ML-r2SCAN+rVV10 gives amorphous Si–H (52 at.% Si and 48 at.% H, mass density 1.716 g cm⁻³) (remark: a learned potential made the glass) a formation energy relative to the pure elements of 0.2 eV atom⁻¹.
ML-r2SCAN predicts that amorphous Co64Zr17Al15B4 (remark: a learned potential made the glass) has a formation energy relative to the pure elements of -0.1 eV atom⁻¹.